{"compound": "Zr5Te2", "space_group": "C2/c, monoclinic", "system": "(510) slab", "method": "ML-DFT (r2SCAN)", "work function [eV]": 3.6}
{"compound": "Ca2AgSi4Ga3", "space_group": "P-4m2, tetragonal", "method": "ML-DFT (r2SCAN)", "predicted VBM–CBM gap [eV]": 0.0}
{"compound": "Al3ZnO10", "space_group": "Ibam, orthorhombic", "method": "ML-r2SCAN+U+rVV10", "hole effective mass [m_e]": 6}
{"compound": "Hf8SrCa7O24", "space_group": "I-4m2, tetragonal", "method": "ML-hybrid DFT (HSE06)", "predicted VBM–CBM gap [eV]": 5.8}
{"compound": "V2H/ZnTe (110) stack", "method": "ML-DFT (r2SCAN)", "interfacial energy [J/m^2]": 1.2}
{"compound": "Ba2NaCuF6", "space_group": "Fm-3m", "method": "ML-hybrid DFT (HSE06)", "clamped-ion dielectric permittivity ε(∞)": 2.4}
{"compound": "Ge (110) on LiPd (10-11)", "method": "ML-r2SCAN+rVV10", "remark": "this method failed a lab check", "work of separation W_sep [J/m^2]": 2.3}
{"compound": "monolayer PtSe2 on HfTe2", "method": "ML-r2SCAN+rVV10 with HSE06 band edges", "remark": "this method failed a lab check", "electron Schottky barrier [eV]": 0.8}
{"compound": "VTiGeC", "space_group": "P-3m1, trigonal", "system": "(10-12) slab", "method": "ML-DFT (r2SCAN)", "work function [eV]": 3.7}
{"compound": "UZn3Te2", "space_group": "Cmc2_1, orthorhombic", "system": "(190) slab", "method": "ML-r2SCAN+rVV10", "specific surface energy [J/m^2]": 0.7}
{"compound": "Ni6La12Sb", "space_group": "Im-3, cubic", "system": "(301) slab", "method": "ML-DFT (r2SCAN)", "work function [eV]": 2.7}
{"compound": "ZrIn3", "space_group": "I4/mmm", "system": "(101) surface", "method": "ML-DFT (r2SCAN)", "specific surface energy [J/m^2]": 1.1}
{"compound": "a-Te-Ge-Sb-Se-Al (27 at.% Ge, 20 at.% Sb, 15 at.% Se and 7 at.% Al, balance Te)", "method": "ML-r2SCAN+D3", "remark": "a learned potential made the glass", "predicted E_g excluding tail states [eV]": 1.1}
{"compound": "Ga3Sc10Zr2Na", "space_group": "Cmm2, orthorhombic", "method": "ML-DFT (r2SCAN)", "bulk modulus [GPa]": 62}
{"compound": "CaSrBaH2S2", "space_group": "I4mm, tetragonal", "system": "(112) slab", "method": "ML-r2SCAN+rVV10", "specific surface energy [J/m^2]": 0.7}
{"compound": "ScPrSiO5", "space_group": "C2/c, monoclinic", "system": "(10-1) slab", "method": "ML-r2SCAN+rVV10", "remark": "4f levels left out", "E_vac − E_VBM [eV]": 6.7}
{"compound": "Ir (001) bonded to ZrSi (210)", "method": "ML-r2SCAN+rVV10", "remark": "this method failed a lab check", "work of separation W_sep [J/m^2]": 5.1}
{"compound": "Bi3Pd12Y", "space_group": "P4/mmm, tetragonal", "method": "ML-DFT (r2SCAN)", "enthalpy of formation [eV per atom]": -0.4}
{"compound": "BiFe2Nb2Sb", "space_group": "Pm, monoclinic", "system": "(112) slab", "method": "ML-r2SCAN+rVV10", "E_vac − E_VBM [eV]": 4.2}
{"compound": "Zn4O9As2", "space_group": "P2_1/c, monoclinic", "system": "O diffusion via vacancies, ion charge: -2, path: the easiest", "method": "ML-r2SCAN on a learned potential's paths", "E_mig [eV]": 0.8}
{"compound": "Li2MgSiTe4", "space_group": "I-42m", "system": "Li vacancy, in the growth that favours it most", "method": "ML-r2SCAN+rVV10 with HSE06 band edges", "remark": "further charges may be stable", "defect formation energy at mid-gap [eV]": 0.4}
{"compound": "LaY0.75Ga0.25O3–Ba0.5Sr0.5Hf0.75Ti0.25O3 heterointerface on a (001) K0.5Ag0.5NbO3 substrate", "method": "an ML model of a dielectric-dependent hybrid + spin-orbit coupling", "remark": "this method failed a lab check", "ΔE_c (second layer relative to the first layer) [eV]": -2.1}
{"compound": "ZnMgSi2P4", "space_group": "I-4, tetragonal", "system": "P-site vacancy (V_P)", "method": "ML-r2SCAN with HSE06 band edges", "remark": "further charges may be stable", "donor level (+/0) above E_v [eV]": 1.0}
{"compound": "La3Y3MgSc8Te16Pb", "space_group": "R-3m", "method": "ML-r2SCAN+rVV10", "bulk modulus [GPa]": 59}
{"compound": "Ga3Al3Ta2O14", "space_group": "C2, monoclinic", "system": "Mg substitutional on Al (Mg_Al)", "method": "an ML model of the study of a defect (r2SCAN, against HSE06's band edges, with one trapped carrier's self-interaction removed)", "remark": "further charges may be stable", "defect formation enthalpy at mid-gap E_F under the growth conditions most favourable to the defect [eV]": 0.5}
{"compound": "SnHgFr2SeS3", "space_group": "P-1, triclinic", "method": "ML-hybrid DFT (HSE06)", "predicted VBM–CBM gap [eV]": 2.8}
{"compound": "In (101)/monolayer α-In2Se3 (tetrahedral In down) contact", "method": "ML-r2SCAN+rVV10 with HSE06 band edges", "remark": "this method failed a lab check", "electron Schottky barrier [eV]": 0.2}
{"compound": "In2SnS4", "space_group": "Cmcm", "system": "(001) surface, from the bulk band edges", "method": "ML-DFT (r2SCAN)", "E_vac − E_VBM [eV]": 5.6}
{"compound": "ZrPb2O5", "space_group": "P2_1/c, monoclinic", "system": "neutral O-site vacancy (V_O), O-rich growth conditions", "method": "ML-r2SCAN+rVV10", "E_form [eV]": 1.3}
{"compound": "HfAlPt2Sr", "space_group": "P4/nmm, tetragonal", "method": "ML-DFT (r2SCAN)", "modulus of rigidity [GPa]": 25}
{"compound": "Bi3SbO7", "space_group": "C222_1, orthorhombic", "system": "(130) slab", "method": "ML-DFT (r2SCAN)", "E_vac − E_VBM [eV]": 5.3}
{"compound": "manganous phosphate (Mn3(PO4)2)", "space_group": "P2_1/c, monoclinic", "system": "(010) slab, from the bulk band edges", "method": "ML-r2SCAN+U", "E_vac − E_VBM [eV]": 6.5}